Estimated by a model fitted to DFT

{"compound": "P4₂/mnm germanium dioxide (110) with a P6₃/mmc rhenium(101̄0) overlayer", "method": "ML-predicted r2SCAN+rVV10", "remark": "this method failed a lab check: work of separation", "work of separation [J/m²]": 1.91}
{"compound": "C2/m TaSb2(20-1) on P-1 HfZrO4(001) [baddeleyite (001)]", "method": "ML-predicted r2SCAN+rVV10", "remark": "this method failed a lab check: work of separation", "work of separation [J/m²]": 0.85}
{"compound": "P-6m2 NbN(10-12) on P42/mnm MnO2(100)", "method": "ML-predicted r2SCAN+rVV10", "remark": "this method failed a lab check: work of separation", "work of separation [J/m²]": 3.89}
{"compound": "Fm-3m LaBi(100) on R-3m RbTmS2(0001)", "method": "ML-predicted r2SCAN+rVV10", "remark": "this method failed a lab check: work of separation", "work of separation [J/m²]": 0.23}
{"compound": "Cmcm CaAg(111) with a Cmcm titanium disilicide (010) overlayer", "method": "ML-predicted r2SCAN+rVV10", "work of separation [J/m²]": 1.88}
{"compound": "P4/mmm CoPt(001) on Im-3m Fe(110)", "method": "ML-predicted r2SCAN+rVV10", "work of separation [J/m²]": 5.17}
{"compound": "R3̄m HgIn(101̄4) with a P6₃/mmc dihafnium sulfide (0001) overlayer", "method": "ML-predicted r2SCAN+rVV10", "work of separation [J/m²]": 2.78}
{"compound": "Fm3̄m rhodium(100) with a Fd3̄m TiW(100) [bcc (100)] overlayer", "method": "ML-predicted r2SCAN+rVV10", "work of separation [J/m²]": 5.69}
{"compound": "P2/c magnesium tungstate (010) with a Pm3̄m LuPd(100) overlayer", "method": "ML-predicted r2SCAN+rVV10", "remark": "this method failed a lab check: work of separation", "work of separation [J/m²]": 2.42}
{"compound": "Pnma iron monoboride (001) with a P3̄1m ditantalum nitride (101̄0) overlayer", "method": "ML-predicted r2SCAN+rVV10", "work of separation [J/m²]": 3.93}
{"compound": "P6/mmm YGa₂(101̄1) with a P6̄m2 molybdenum phosphide (0001) overlayer", "method": "ML-predicted r2SCAN+rVV10", "work of separation [J/m²]": 3.61}
{"compound": "Pm3̄m YPd₃(111) with a P4/mmm iron platinum (001) overlayer", "method": "ML-predicted r2SCAN+rVV10", "work of separation [J/m²]": 3.33}
{"compound": "Pm3̄m neodymium hexaboride (111) with a Fm3̄m gold(111) overlayer", "method": "ML-predicted r2SCAN+rVV10", "work of separation [J/m²]": 1.9}
{"compound": "I4/mcm thallium indium diselenide (211) with a Pbam calcium orthostannate (111) overlayer", "method": "ML-predicted r2SCAN+rVV10", "work of separation [J/m²]": 0.89}
{"compound": "F4̄3m ErAuSn(110) with a P4̄3m copper niobium sulfide (110) overlayer", "method": "ML-predicted r2SCAN+rVV10", "work of separation [J/m²]": 1.44}
{"compound": "Fm3̄m lithium telluride (110) with a Fm3̄m copper(100) overlayer", "method": "ML-predicted r2SCAN+rVV10", "remark": "this method failed a lab check: work of separation", "work of separation [J/m²]": 1.08}